Approximate values from a learned model for materials that may not exist (not calculations):

According to ML-r²SCAN+rVV10, Cu(111) on Ta2C(0001) (anti-CdI2 structure) (remark: this method failed a lab check) has a W_sep of 4.43 J/m².

According to ML-vdW-DF3-opt2, CsMgInS3 [P-4] has a predicted energy gap of 2.34 eV.